Rough figures, taken from calculations and perturbed at random

compound & symmetry & case & method & remark & migration energy barrier along the [0 0 1] direction [eV] \\
\hline
rhombohedral Al$_{2}$O$_{3}$ & R-3c & interstitial Mo (Mo$_{\mathrm{i}}$) diffusion, corundum, +2 charge state, unpaired electrons: 2 & approximate DFT-r2SCAN & 1 of the search's elastic bands or relaxations gave no result, which could hide a lower path & 3.35 \\